Estimates, from a fitted model

For each compound: ML-estimated band gap E_g [eV]; ML-estimated Vickers hardness [HV]; ML-estimated volume per atom [Å³ per atom]; ML-estimated Debye temperature θ_D [K]
Ca3Ga2N4: 2.9 962 13.91 519
Cs2LiAs3O6: 4.0 197 19.50 206
monoclinic CuFeSe2O8 (#12): 2.4 468 12.99 328
TcCdCs2Cl8: 2.3 108 29.5 153
SrEr2H8: 2.6 471 10.70 412
monoclinic Cs2GeSe3 (#12): 2.3 98 37.7 122
SnNa2Tl2S4: 2.3 88 26.1 170
Cd3Bi2(OBr4)2: 2.9 85 26.9 145